Surrogate-model predictions

Q: What does ML-r2SCAN+rVV10 give for I4/mmm Pa(110) on Fm-3m Rh2P(110)?
A: The separation work is 4.42 J/m2.

Q: What does ML-r2SCAN+rVV10 give for I41/amd Sn(100) on Pnma Ni2Si(001)?
A: The separation work is 2.43 J/m2.

Q: What does ML-r2SCAN+rVV10 give for cubic ThN(110)/face-centered cubic Pd(100)?
A: The separation work is 3.72 J/m2.

Task: estimate the ML-r2SCAN+rVV10 result for Pm-3n Nb3Pt(111) on Im-3m Li(111).
Answer: separation work 2.43 J/m2

Q: What does ML-r2SCAN+rVV10 give for Co2Si-type Ni$_{2}$Ge(001)/orthorhombic HfSi(001)?
A: The separation work is 3.79 J/m2.

Q: What does ML-r2SCAN+rVV10 give for an Al(001) coating on NiGe(011) (remark: this method has passed no lab check, and failed one on pairs that react)?
A: The ideal work of separation (W$_{sep}$) is 2.04 J/m2.

Task: estimate the ML-r2SCAN+rVV10 result for cubic V$_{3}$Ge(111)/trigonal HfTe$_{2}$(0001).
Answer: separation work 1.97 J/m2

Q: What does ML-r2SCAN+rVV10 give for cubic HfRu(100)/hexagonal LiPd(0001)?
A: The separation work is 4.55 J/m2.

Task: estimate the ML-r2SCAN+rVV10 result for C49 ZrSi$_{2}$(021)/tetragonal Ir$_{3}$Si(110).
Answer: separation work 5.3 J/m2

Q: What does ML-r2SCAN+rVV10 give for Pbcn BiVO4(010) on R-3c RhF3(01-12)?
A: The separation work is 1.54 J/m2.

Q: What does ML-r2SCAN+rVV10 give for hexagonal close-packed Os(10$\bar{1}$0)/orthorhombic IrSi(101)?
A: The separation work is 4.55 J/m2.

Task: estimate the ML-r2SCAN+rVV10 result for I-42d CuInS2(110) on Pnnm PtO2(010).
Answer: separation work 1.33 J/m2

Q: What does ML-r2SCAN+rVV10 give for P42/nmc ZrO2(100) on Pbcn Rh2O3(001)?
A: The separation work is 2.12 J/m2.

Task: estimate the ML-r2SCAN+rVV10 result for cubic PrH$_{2}$(110)/cubic AlP(110) (remark: this method failed a lab check: work of separation).
Answer: separation work 1.75 J/m2

Q: What does ML-r2SCAN+rVV10 give for monoclinic Ta$_{6}$S(001)/trigonal CaZn$_{2}$P$_{2}$(0001) (remark: this method failed a lab check: work of separation)?
A: The separation work is 3 J/m2.

Task: estimate the ML-r2SCAN+rVV10 result for Cmcm Zr3AlN(001) on Cmc21 Cs2S3(110) (remark: this method failed a lab check: work of separation).
Answer: separation work 1.58 J/m2

Task: estimate the ML-r2SCAN+rVV10 result for P-3m1 Ni2In3(01-11) on Pm-3m YZn(111).
Answer: separation work 2.4 J/m2

Q: What does ML-r2SCAN+rVV10 give for hexagonal HfB$_{2}$(10$\bar{1}$1)/orthorhombic LaYO$_{3}$(001) (remark: this method failed a lab check: work of separation)?
A: The separation work is 1.97 J/m2.

Task: estimate the ML-r2SCAN+rVV10 result for cubic AlP(110)/monoclinic ZrSe$_{3}$(001).
Answer: separation work 0.37 J/m2

Task: estimate the ML-r2SCAN+rVV10 result for full-Heusler Co$_{2}$FeAl(110)/β-BaCu$_{4}$S$_{3}$(011) (remark: this method failed a lab check: work of separation).
Answer: separation work 2.12 J/m2

Q: What does ML-r2SCAN+rVV10 give for cubic YB$_{12}$(111)/antifluorite Na$_{2}$Te(111) (remark: this method failed a lab check: work of separation)?
A: The separation work is 0.49 J/m2.

Task: estimate the ML-r2SCAN+rVV10 result for P63/mmc PtSn(10-11) on R-3m Bi(0001).
Answer: separation work 1.3 J/m2

Task: estimate the ML-r2SCAN+rVV10 result for orthorhombic NbB(010)/cubic K$_{2}$O(111) (remark: this method failed a lab check: work of separation).
Answer: separation work 0.36 J/m2

Q: What does ML-r2SCAN+rVV10 give for a Re(0001) coating on LiF(110) (remark: this method failed a lab check: a work of adhesion's change between two substrates)?
A: The ideal work of separation (W$_{sep}$) is 0.59 J/m2.